- Al3SbTe3 (space group R3m), (11-20) surface: ML-r²SCAN+rVV10 ionization energy 5.31 eV
- CuMgScO<sub>3</sub> (space group No. 160), (11-20) surface plane: ML-r2SCAN meta-GGA ionization energy 4.19 eV
- YMgInS<sub>4</sub> (space group No. 74), (100) surface plane: ML-r²SCAN+rVV10 ionization energy 6.21 eV
- La<sub>3</sub>Y<sub>3</sub>In<sub>2</sub>O<sub>12</sub> (space group No. 148), (21-34) surface plane: ML-r2SCAN meta-GGA ionization energy 4.62 eV
- Y2O3 (space group P-4m2), (001) surface: ML-r2SCAN meta-GGA ionization energy 6.49 eV
- LiAl<sub>2</sub>O<sub>2</sub>N (space group No. 11), (010) surface plane: ML-r2SCAN meta-GGA ionization energy 5.03 eV
- NSeS (space group No. 2), (011) surface plane: ML-r²SCAN+rVV10 ionization energy 5.65 eV
- Zn2TiO2N (space group Cmc21), (010) surface: ML-r2SCAN meta-GGA ionization energy 4.09 eV
- RbDyHgTe<sub>3</sub> (space group No. 1), (010) surface plane: ML-r²SCAN+rVV10 (remark: 4f levels left out) ionization energy 3.42 eV
- Fe<sub>2</sub>ZrO<sub>5</sub> (space group No. 55), (010) surface plane: ML-r2SCAN meta-GGA ionization energy 6.34 eV
- SrNb<sub>2</sub>O<sub>6</sub> (space group No. 62), (201) surface plane: ML-r2SCAN meta-GGA ionization energy 6.03 eV
- Al<sub>3</sub>O<sub>3</sub>(PO<sub>4</sub>) (space group No. 160), (11-20) surface plane: ML-r²SCAN+rVV10 ionization energy 7.38 eV
- MgSb<sub>2</sub>O<sub>6</sub> (space group No. 162), (0001) surface plane: ML-r²SCAN+rVV10 ionization energy 7.61 eV
- Si2O3 (space group C2), (001) surface: ML-r2SCAN meta-GGA ionization energy 6.23 eV
- Li<sub>2</sub>Ba<sub>2</sub>YB<sub>3</sub>N<sub>6</sub> (space group No. 69), (001) surface plane: ML-r2SCAN meta-GGA ionization energy 2.31 eV
- MgAl<sub>4</sub>N<sub>4</sub> (space group No. 166), (10-14) surface plane: ML-r²SCAN+rVV10 ionization energy 3.53 eV
- NaMgPO4 (space group P63), (11-20) surface: ML-r2SCAN meta-GGA ionization energy 5.90 eV
- GeBi6O12 (space group P-1), (-111) surface: ML-r2SCAN meta-GGA ionization energy 5.23 eV
- Ge<sub>3</sub>Se<sub>4</sub> (space group No. 14), (100) surface plane: ML-r2SCAN meta-GGA ionization energy 5.29 eV
- NaCrO<sub>2</sub> (space group No. 166), (10-14) surface plane: ML-r2SCAN meta-GGA ionization energy 3.62 eV
- K3Fe2(PO4)3 (space group C2/c), (100) surface: ML-r²SCAN+U ionization energy 5.43 eV
- NaCl (space group No. 109), (110) surface plane: ML-r2SCAN meta-GGA ionization energy 6.87 eV
- ordered Sc<sub>2</sub>Se<sub>0.5</sub>S<sub>2.5</sub> (space group No. 12), (301) surface plane: ML-r2SCAN meta-GGA ionization energy 6.03 eV
- (010) Al3BiN4 surface (space group Pmn2_1): ML-r2SCAN meta-GGA ionization energy 4.69 eV
- Mg<sub>3</sub>Lu<sub>2</sub>O<sub>6</sub> (space group No. 167), (11-20) surface plane: ML-r2SCAN meta-GGA ionization energy 5.21 eV
- KInTe<sub>2</sub> (space group No. 122), (110) surface plane: ML-r²SCAN+rVV10 ionization energy 5.01 eV
- Mg<sub>2</sub>BeSe<sub>3</sub> (space group No. 36), (130) surface plane: ML-r²SCAN+rVV10 ionization energy 6.43 eV
- KLiSn<sub>2</sub>Te<sub>3</sub> (space group No. 186), (11-20) surface plane: ML-r2SCAN meta-GGA ionization energy 4.47 eV
- MgGa<sub>2</sub>SiAs<sub>4</sub> (space group No. 17), (120) surface plane: ML-r²SCAN+rVV10 ionization energy 5.24 eV
- Ba3RaO4 (space group R32), (01-15) surface: ML-r2SCAN meta-GGA ionization energy 2.91 eV
- ordered Na<sub>1.5</sub>Li<sub>1.5</sub>ScV<sub>2</sub>O<sub>8</sub> (space group No. 160), (11-20) surface plane: ML-r2SCAN meta-GGA ionization energy 6.58 eV
- YInF<sub>4</sub> (space group No. 63), (010) surface plane: ML-r2SCAN meta-GGA ionization energy 5.52 eV